ML-r2SCAN meta-GGA gives Co<sub>8</sub>ZrAg<sub>3</sub> in R3m a spin-orbit-corrected formation energy per atom of 0.08 eV per atom.
ML-r2SCAN meta-GGA predicts that PdZn<sub>2</sub>Hf<sub>2</sub> in Cmmm has a spin-orbit-corrected formation energy per atom of -0.40 eV per atom.
ML-r²SCAN+U gives SbCu<sub>2</sub>VO<sub>6</sub> in P-1 a spin-orbit-corrected formation energy per atom of -1.54 eV per atom.
ML-r²SCAN+rVV10 gives Bi<sub>10</sub>Co<sub>3</sub>Ca<sub>6</sub> in P4/nmm a spin-orbit-corrected formation energy per atom of -0.49 eV per atom.
ML-r2SCAN meta-GGA predicts that TiW2Cr in P4/mmm has a spin-orbit-corrected formation energy per atom of 0.11 eV per atom.
ML-r2SCAN meta-GGA predicts that Ni<sub>6</sub>MgRu in P6<sub>3</sub>/mmc has a spin-orbit-corrected formation energy per atom of -0.01 eV per atom.
ML-r²SCAN+rVV10 predicts that PaY<sub>3</sub>Tl<sub>3</sub>Se<sub>8</sub> in R-3m has a spin-orbit-corrected formation energy per atom of -1.58 eV per atom.
ML-r2SCAN meta-GGA predicts that GaCd<sub>2</sub>AsO<sub>6</sub> in R3 has a spin-orbit-corrected formation energy per atom of -1.53 eV per atom.
ML-r2SCAN meta-GGA predicts that InV<sub>4</sub> in Imma has a spin-orbit-corrected formation energy per atom of 0.02 eV per atom.
ML-r2SCAN meta-GGA gives Pt<sub>5</sub>BaP in P4/mmm a spin-orbit-corrected formation energy per atom of -0.41 eV per atom.
ML-r²SCAN+rVV10 predicts that Ag2HgGeTe2Se2 in Fmm2 has a spin-orbit-corrected formation energy per atom of -0.15 eV per atom.
ML-r²SCAN+rVV10 gives Y3Bi2In in I4/mmm a spin-orbit-corrected formation energy per atom of -0.85 eV per atom.